Task: estimate the ML-r2SCAN with hybrid band edges result for a film of Al$_{2}$Sn$_{2}$O$_{7}$ on InGaAs$_{2}$ (remark: a learned potential made the glass; this method failed a lab check).
Answer: conduction band offset (CBO, Al$_{2}$Sn$_{2}$O$_{7}$ relative to InGaAs$_{2}$) 0.61 eV

Q: What does ML-r2SCAN with hybrid band edges give for a film of Hf$_{0.8}$Si$_{0.2}$O$_{1.45}$N$_{0.36}$ on GaN (remark: a learned potential made the glass; this method failed a lab check)?
A: The conduction band offset (CBO, Hf$_{0.8}$Si$_{0.2}$O$_{1.45}$N$_{0.36}$ relative to GaN) is 1.74 eV.